Surrogate-model predictions

[ML-predicted r2SCAN] SiC in P63mc, K migration by the vacancy mechanism, 4H, on Si's site, paired with a vacancy of Si, charge +1: migration barrier = 4.79 eV
[surrogate HSE06] monoclinic HfO2 in P21/c, nearest-neighbour configuration of one Ta atom in place of a host Hf atom and the Cu_i defect: binding energy for E_F pinned at the conduction band's bottom = 0.28 eV